Estimates for ideal, clean interfaces

cubic LaPt$_2$(111) grown on tetragonal La$_2$Pd$_2$O$_5$(110) was studied in ML-r2SCAN+rVV10 (remark: this method failed a lab check: work of separation), where its ideal work of separation (W$_{sep}$) equals 3.02 J/m2.

Within ML-r2SCAN+rVV10, hexagonal Zr$_3$Al$_3$C$_5$(0001) grown on cubic ZnTe(111)A (remark: this method failed a lab check: work of separation) is found to have an ideal work of separation (W$_{sep}$) of 1.11 J/m2.

Within ML-r2SCAN+rVV10, trigonal Te(10-10) grown on tetragonal ScVO$_4$(100) is found to have an ideal work of separation (W$_{sep}$) of 0.32 J/m2.

the Ti(0001)/TaN-ended Ta$_2$N(−12−11) interface was studied in ML-r2SCAN+rVV10 (remark: this method has passed no lab check, and failed one on pairs that react), where its separation work equals 4.46 J/m2.